Predictions of a model fitted to DFT

Crystal & Functional & Remark & Electron barrier [eV] \\
\hline
Im-3m K(110) on Pmc21 AlGaN2(100) [wurtzite (11-20)] & ML-r2SCAN+rVV10 with HSE06 band edges & this method failed a lab check & 1.48 \\
rutile-type IrO₂(101)/monoclinic Y₂SiO₅(101̄) & ML-r2SCAN+rVV10 with HSE06 band edges & this method failed a lab check & 3.59 \\
cubic LaNi₂(110)/SiO₂(110) (I4̄2d) & ML-r2SCAN+rVV10 with HSE06 band edges & this method failed a lab check & 2.33 \\
orthorhombic PtSi(011)/columbite-type CaNb₂O₆(110) & ML-r2SCAN+rVV10 with HSE06 band edges & this method failed a lab check & 0.92 \\